Neither calculated nor measured, every value below is a machine-learned model's estimate of what the named method would find. Some random noise has been added.

Within the estimated HSE06 approximation, the neutral-pair binding energy for one Zn atom adsorbed on the sheet paired with Hf at a site normally held by W at nearest-neighbour distance in monolayer WS2 takes the value 2.2 eV.
For the P_Hf substitutional defect with a single Nb atom replacing Hf as its nearest neighbour in HfO2 (P21/c) (remark: all defects neutral), the defect-defect binding energy expected from estimated HSE06 is 1.8 eV.
[estimated HSE06] The neutral-state binding energy for the P_O substitutional defect with substitutional Ag on the La site as its nearest neighbour in hexagonal La2O3 is about 1.0 eV.
According to estimated HSE06, the pair binding energy for an empty Ti lattice site and a single S interstitial side by side in anatase TiO2 (remark: all defects neutral) equals 6.1 eV.
For interstitial Hf and the W-on-Si substitution side by side in 4H-SiC, estimated HSE06 gives the binding energy (separated minus paired, all defects neutral) as 2.8 eV.
With estimated HSE06, the complex binding energy (sum of the two neutral formation energies minus that of the neutral pair) for Ti at a site normally held by Hf with substitutional B on the Hf site as its nearest neighbour in monoclinic HfO2 is 0.97 eV.
Applied to the Ta_i defect immediately neighbouring the Mn-on-Sc substitution in bixbyite Sc2O3 (remark: all defects neutral), estimated HSE06 gives the binding energy as 3.7 eV.
In the estimated HSE06 description of the nearest-neighbour pair of the In_La substitutional defect and H at a site normally held by O in hexagonal La2O3, the neutral complex binding energy is 0.4 eV.
The predicted pair binding strength (energy by which the neutral pair lies below its separate neutral constituents) for the nearest-neighbour configuration of the Cr_Zr substitutional defect and one Pt atom in place of a host Zr atom in ZrO2 (P21/c), using estimated HSE06, is about 0.6 eV.
Estimated HSE06 | a pair of adjacent defects in Cu2O comprising one Ta atom in an interstitial position and S occupying one O site | association energy (energy released on pairing, with all species neutral) | -0.38 eV
